Estimates, from a fitted model

Columns: ML-estimated electron affinity [eV]; ML-estimated relative permittivity
InH₅CI₃N₂ (space group Amm2, No. 38) 3.69 6.5
Te₀.₇₉Se₀.₂₁ (space group P3₁21, No. 152) 4.65 34
K₂BaSnSe₄ 3.00 10
CsPSe₂ 2.49 9
SrZn1.95Mg0.05Sb2 3.26 21
Zr₀.₉₇₈₅Ge₀.₀₅₁₅Se₂ 5.12 42
Bi₂Te₂.₉₄Se₀.₀₆ (space group R3̄m, No. 166) 4.60 130
SnH₅CI₂.₁Br₀.₉N₂ 3.91 7.0
Cd₃CoI₉ 4.19 8
Ag1.94Cu0.06Se 4.24 19
K1.95Na0.05PdC4S4N4 2.95 6.8
Ge₀.₂Ba₀.₈Sb₆Te₁₀ 4.40 170
CH6NPtCl3 3.74 4.6
Ca₀.₉₄Zn₀.₀₆Te 2.94 11
Na₃B₂H₉ 0.41 5.6
RbLi₂Sb 1.89 12
Re₃P₇ 4.67 24
Y₂Te₃ 3.97 17
Al₀.₀₂Ge₀.₉₈ 4.46 17
Rb₆Ca₂Se₂O₉ -0.28 8
Lu₃HfCl₁₃ 3.11 6.5
SnP₂H₅CI₃ 3.81 7.2
K₂NaCu₂.₅₂Ag₀.₄₈C₆N₆ 2.73 4.8
SnH₆ONCl₃ 2.80 10